Rough figures, taken from calculations and perturbed at random

At the approximate HSE06 level, the nearest-neighbour configuration of an interstitial C atom and the P-on-C substitution in 4H-SiC (remark: P_C–C_i(0) is lower with its parts further apart) shows a binding energy of the neutral pair of 1.25 eV.
According to approximate HSE06, an Al_Zn substitution next to aluminum in place of one zinc atom in zinc-blende ZnS has a binding energy for Al_Zn(+1) + Al_Zn(+1) → Al_Zn–Al_Zn(+2) of -0.76 eV.
According to approximate HSE06, C on Al's site next to a vacancy of Al in alpha-Al2O3 (remark: C_Al–v_Al(-4) may not be converged; v_Al can rearrange into a lower defect) has a binding energy (positive if they attract) (C_Al(-1) + v_Al(-3) → C_Al–v_Al(-4)) of -0.52 eV.
At the approximate HSE06 level, one H atom in an interstitial position with Ca occupying one Ga site as its nearest neighbour in β-Ga2O3 shows a binding energy (positive if they attract) (between neutral defects) of 4.2 eV.
According to approximate HSE06, the C_N-Mg_Si complex in β-Si3N4 (remark: C_N–Mg_Si can rearrange into a lower defect) has a charge-conserving binding energy for C_N(+1) + Mg_Si(0) + h⁺ → C_N–Mg_Si(+2) of 1.52 eV.
At the approximate HSE06 level, a complex of gold replacing a silicon atom and tin replacing a silicon atom in silicon shows a charge-conserving binding energy for Au_Si(0) + Sn_Si(0) → Au_Si–Sn_Si(0) of 0.54 eV.
According to approximate HSE06, one Ga atom in place of a host As atom and the V_As defect on neighbouring sites in zinc-blende GaAs (remark: Ga_As–v_As can rearrange into a lower defect; v_As can rearrange into a lower defect) has a neutral binding energy of 1.33 eV.
According to approximate HSE06, one La atom in place of a host Hf atom adjacent to a single W atom replacing Hf in monoclinic HfO2 has a binding energy (attraction positive) for La_Hf(-1) + W_Hf(+1) → La_Hf–W_Hf(0) of 0.27 eV.